Estimated by a model fitted to DFT

| Compound | Symmetry | System | Functional | Result |
|---|---|---|---|---|
| beta-Ga2O3 | C2/m | extra O atom between lattice sites and Li substituting for Ga on neighbouring sites | estimated HSE06 | binding energy for all-neutral constituents 2.1 eV |
| crystalline InGaZnO4, with Ga and Zn ordered in rows | - | Mg_In-Sc_In pair | ML-predicted HSE06 | binding energy of the neutral pair 0.1 eV |